Within ML-r2SCAN+U, cubic Sn3CrSr4O12 (Im-3m) is found to have a hole effective mass of 4.4 m₀.
La2H4Se (R-3m) was studied in ML-r2SCAN+rVV10, where its hole effective mass equals 0.56 m₀.
Within ML-r2SCAN, orthorhombic Co2SrO4 (Pnma) is found to have a hole effective mass of 6.2 m₀.
monoclinic NiSr2TeO6 (C2/m) was studied in ML-r2SCAN+U, where its hole effective mass equals 1.74 m₀.
monoclinic AlY4Na3BaTe16 (P21) was studied in ML-r2SCAN+rVV10, where its hole effective mass equals 0.70 m₀.
Within ML-r2SCAN+rVV10, triclinic C13H15Cl2NO2 (P-1) is found to have a hole effective mass of 9.9 m₀.
triclinic MnRbK2Cl6 (P-1) was studied in ML-r2SCAN+U+rVV10, where its hole effective mass equals 6.1 m₀.
monoclinic TiN5H5Cl3 (P21/m) was studied in ML-r2SCAN+rVV10, where its hole effective mass equals 14.2 m₀.
orthorhombic In2ThCeLa10S20 (C2221) was studied in ML-r2SCAN, where its hole effective mass equals 6.2 m₀.
Within ML-r2SCAN, orthorhombic AuNpCsSeS2 (Cmcm) is found to have a hole effective mass of 1.77 m₀.
Within ML-HSE06 with spin-orbit coupling where it matters, averaged at 300 K, over all directions, rhombohedral LaScO3 (R-3c) (carriers: holes) is found to have a HSE06 mean hole effective mass mh* of 1.57 m₀.
monoclinic Ga3PTe3 (Cc) was studied in ML-r2SCAN+rVV10, where its hole effective mass equals 0.46 m₀.